Estimates, from a fitted model

The ML-estimated melting point T_m of YbGdP2 is roughly 2069 K.
The ML-estimated melting point T_m of Sb2Rh3SeO is roughly 1529 K.
The ML-estimated melting point T_m of Li2Al2BeTe5 is roughly 1069 K.
The ML-estimated melting point T_m of tantalum manganese oxide (Ta2MnO7) is roughly 2329 K.